Read every value below as a machine-learned estimate of what the stated method would give, not as a calculation or measurement. Some random noise has been added.

ML-hybrid DFT (HSE06) predicts the pair binding energy (positive if bound) for neutral defects for Ti at an interstitial site complexed with substitutional Mn on the In site in InP to be 1.48 eV.
ML-hybrid DFT (HSE06) total binding energy (neutral cluster relative to all its separate neutral parts, positive if bound) for a single SbB2V defect in Si-I: about 3.4 eV.
If you need the relaxed work of separation for an interface holding S at a coverage of 1/2 ML between Ni (111) and Hf-terminated SrHfO₃ (101) (remark: this method failed a lab check: a work of adhesion's change between two substrates), ML-r²SCAN+rVV10 gives 0.3 J/m².
The ML-hybrid DFT (HSE06) functional places the association energy (positive = bound) for neutral pair from neutral constituents for the phosphorus-vacancy pair (P(In)–V(O)) in bixbyite diindium trioxide (No. 206) at about -0.2 eV.
The association energy for neutral defects (energy released on pairing) that ML-hybrid DFT (HSE06) assigns to the C-Co pair (Cᵢ–Coᵢ) in Si is 1.8 eV.
Question: For the In (101)/baddeleyite-type ZrO₂ (111) interface with a sheet density of 4.0e14 F atoms per cm² (remark: this method failed a lab check: a work of adhesion's change between two substrates), what is the relaxed separation energy per unit area in ML-r²SCAN+rVV10? Answer: 1.4 J/m².
